Q: What does ML-r²SCAN give for LaMn2Al2C (P4/mmm)?
A: The imaginary part of the dielectric constant at a wavelength of 633 nm is 18.4.

Q: What does ML-r²SCAN give for La4Co3CuRh (Cmcm)?
A: The imaginary part of the dielectric constant at a wavelength of 633 nm is 25.4.

Task: estimate the ML-r²SCAN result for Pt5Mg7 (C2/m).
Answer: imaginary part of the dielectric constant at a wavelength of 633 nm 14.2

Q: What does ML-r²SCAN give for Y2CuPt3Al4 (P-4m2)?
A: The imaginary part of the dielectric constant at a wavelength of 633 nm is 10.9.

Q: What does ML-r²SCAN give for Ba2Gd3Zr14Sc2Sn4Au (P-4m2)?
A: The imaginary part of the dielectric constant at a wavelength of 633 nm is 18.7.

Q: What does ML-r²SCAN give for W3RhMn3 (Cmcm)?
A: The imaginary part of the dielectric constant at a wavelength of 633 nm is 31.2.

Q: What does ML-r2SCAN+rVV10 give for ZrYC (P3m1)?
A: The imaginary part of the dielectric constant at a wavelength of 633 nm is 9.4.

Q: What does ML-r²SCAN give for LaZnGa6 (P4/mmm)?
A: The imaginary part of the dielectric constant at a wavelength of 633 nm is 29.0.